{"compound": "monoclinic Mg5HgSe6 (100) surface", "space_group": "P2/m", "method": "ML-r2SCAN", "E_vac − E_VBM [eV]": 5.54}
{"compound": "monoclinic Na2HfS3 (10-1) surface", "space_group": "C2/m", "method": "ML-r²SCAN+rVV10", "E_vac − E_VBM [eV]": 5.64}
{"compound": "orthorhombic CaTi2O2(PO4)2 (110) surface", "space_group": "Fdd2", "method": "ML-r2SCAN", "E_vac − E_VBM [eV]": 7.72}
{"compound": "trigonal Mg2CdTe3 (11-20) surface", "space_group": "P3m1", "method": "ML-r²SCAN+rVV10", "E_vac − E_VBM [eV]": 5.87}
{"compound": "monoclinic Ba2Ga2O5 (001) surface", "space_group": "P2_1/c", "method": "ML-r2SCAN", "E_vac − E_VBM [eV]": 4.59}
{"compound": "MgAl2Cd2GaP6N15", "space_group": "Cm", "system": "(111) surface", "method": "ML-r2SCAN", "E_vac − E_VBM [eV]": 5.13}
{"compound": "GaTiNpO6", "space_group": "P42nm", "system": "(100) surface", "method": "ML-r2SCAN", "E_vac − E_VBM [eV]": 6.55}
{"compound": "monoclinic Mg3Zn3MoWO12 (010) surface", "space_group": "Cc", "method": "ML-r2SCAN", "E_vac − E_VBM [eV]": 6.56}
{"compound": "trigonal SrZn15S16 (10-11) surface", "space_group": "P3m1", "method": "ML-r2SCAN", "E_vac − E_VBM [eV]": 5.90}
{"compound": "rhombohedral MgSb2Se2S2 (0001) surface", "space_group": "R-3m", "method": "ML-r²SCAN+rVV10", "E_vac − E_VBM [eV]": 5.60}
{"compound": "monoclinic ordered In0.75Sc0.25N (010) surface", "space_group": "Cm", "method": "ML-r2SCAN", "E_vac − E_VBM [eV]": 5.06}
{"compound": "tetragonal Na2ZnSnSe4 (001) surface", "space_group": "I-42m", "method": "ML-r²SCAN+rVV10", "E_vac − E_VBM [eV]": 4.29}
{"compound": "monoclinic Ge6Br13F (010) surface", "space_group": "Cc", "method": "ML-r²SCAN+rVV10", "E_vac − E_VBM [eV]": 6.70}
{"compound": "tetragonal Mo3Sb5Te2 (103) surface", "space_group": "P4_2/nmc", "method": "ML-r2SCAN", "E_vac − E_VBM [eV]": 4.71}
{"compound": "tetragonal GdBi3O4Br4 (110) surface", "space_group": "P4mm", "method": "ML-r2SCAN", "E_vac − E_VBM [eV]": 6.53}
{"compound": "Na5AgP2", "space_group": "P-42m", "system": "(001) surface", "method": "ML-r2SCAN", "E_vac − E_VBM [eV]": 2.61}